Machine-learning estimates, not calculations

Crystal; Theory; Interfacial work of separation [J m⁻²]
Pm-3m PrMg(100) on Pnma IrGe(011); estimated r²SCAN+rVV10; 3.42